Surrogate-model predictions for known or invented materials (not simulated directly):

| crystal | method | interface energy per unit area [J/m2] |
|---|---|---|
| TaSi2 on a GaP(110) substrate | ML-DFT (r2SCAN) | 1.52 |
| IrGe on ZnTe(001) | ML-DFT (r2SCAN) | 1.11 |
| WGe2 on an InAlP2(110) substrate | ML-DFT (r2SCAN) | 1.24 |
| TiAl3 on a CdS(000-1) substrate | ML-DFT (r2SCAN) | 0.26 |
| PtSn4 on CdSe(10-10) | ML-DFT (r2SCAN) | 0.50 |
| V3Ir on a Ga2AsSb(001) substrate | ML-DFT (r2SCAN) | 1.23 |
| CrSi on a GaN(0001) substrate | ML-DFT (r2SCAN) | 1.95 |
| Zr2Ag on Si(110), with segregated Ga | ML-DFT (r2SCAN) | -0.67 |
| Ca2N on an AlGaN2(0001) substrate | ML-DFT (r2SCAN) | 0.86 |
| LaC2 on an O-terminated diamond(111) substrate | ML-DFT (r2SCAN) | -4.99 |
| Ru on AlGaAs2(001) | ML-DFT (r2SCAN) | 1.40 |
| Sc5Si3 on an AlN(10-10) substrate | ML-DFT (r2SCAN) | 1.51 |
| LaC2 on a BAs(001) substrate | ML-DFT (r2SCAN) | -0.28 |
| LaRh2 on an InGaP2(110) substrate | ML-DFT (r2SCAN) | -0.50 |
| C49-TiSi2 on an O-terminated diamond(110) substrate | ML-DFT (r2SCAN) | -3.35 |
| LaGa2 on an InP(001) substrate | ML-DFT (r2SCAN) | -0.31 |
| SrSi on CdZnTe2(001) | ML-DFT (r2SCAN) | -1.12 |
| Tb on a c-BN(110) substrate | ML-DFT (r2SCAN) | 1.08 |
| Eu on a diamond(111) substrate | ML-DFT (r2SCAN) | 2.70 |
| Er3Si5 on a β-Ga2O3(010) substrate | ML-DFT (r2SCAN) | -1.91 |
| Ta5Si3 on a BAs(110) substrate | ML-DFT (r2SCAN) | 1.70 |
| ErH2 on an O-terminated diamond(110) substrate | ML-DFT (r2SCAN) | -3.63 |
| Ca5Au3 on c-BN(001) | ML-DFT (r2SCAN) | 3.28 |
| YSe on a diamond(001) substrate | ML-DFT (r2SCAN) | 3.75 |